Provenance: each value below was estimated by a machine-learned model emulating the named method, and none was calculated or measured. Some random noise has been added.

When the Hf_i defect sitting between the amorphous Zn0.7Zr0.3O1.3 film and the Si(001) surface (remark: an idealized interface; a learned potential made the glass) is treated with estimated r2SCAN, the solute segregation energy (energy with the dopant at its preferred interface site less that with it in the semiconductor) is about -2.0 eV.
For a system consisting of the Si_Ge substitutional defect at the interface of Ge(001) with an overlayer of Nb5Si3 (relaxed from COD 1528784) (remark: an idealized interface), the estimated r2SCAN segregation energy (dopant energy at the best interface site minus that inside the semiconductor) is -0.1 eV.
The estimated r2SCAN data give the segregation energy (negative when the best interface site is more stable than a site inside the semiconductor) for a single vanadium interstitial at the buried interface of Pd2Ge-covered Si(111) (remark: an idealized interface) as -1.2 eV.
The short answer is that the estimated r2SCAN solute segregation energy (energy with the dopant at its preferred interface site less that with it in the semiconductor) for Se on the Si sublattice where RhSi meets Si(001) (remark: an idealized interface) is about -1.63 eV.
With exchange and correlation described by estimated r2SCAN, the segregation energy for an interstitial Pt atom at an interface site in the Sr5Ge3/Si(110) stack (remark: an idealized interface) is -2.61 eV.
For the Ru interstitial at the Si(111) face beneath a layer of CuZn (remark: an idealized interface), the dopant segregation energy expected from estimated r2SCAN is -1.37 eV.
The short answer is that the estimated r2SCAN dopant segregation energy (positive if the dopant prefers the semiconductor interior to every interface site) for an extra Al atom between lattice sites located at the Si(110)/Sr5Ge3 boundary (remark: an idealized interface) is about -2.5 eV.
This section concerns substitutional As at the interface between ErSi (CrB type) and SiGe(001) (remark: an idealized interface), whose energy of segregation (dopant at the optimal interface site minus dopant in the semiconductor) in estimated r2SCAN is -2.0 eV.
With estimated r2SCAN, the segregation energy (energy change on moving the dopant from inside the semiconductor to its most stable interface site) for ZrRh3 (relaxed from COD 1539035) on Si(001) with an interstitial Sc atom at the interface (remark: an idealized interface) is about -3.1 eV.
For an interstitial vanadium atom at the Si(001) face beneath a layer of Ca (remark: an idealized interface), estimated r2SCAN gives the segregation energy (negative when the best interface site is more stable than a site inside the semiconductor) as -1.6 eV.
The table lists the estimated r2SCAN segregation energy (minimum dopant energy over interface sites minus its energy within the semiconductor) for a single vanadium interstitial at the interface of TiIr3 on Si(001) (remark: an idealized interface) as -1.9 eV.
The estimated r2SCAN result for the solute segregation energy (energy with the dopant at its preferred interface site less that with it in the semiconductor) of the Ga_Si substitutional defect sitting between the HfGe film and the Si(110) surface (remark: an idealized interface) is -1.0 eV.
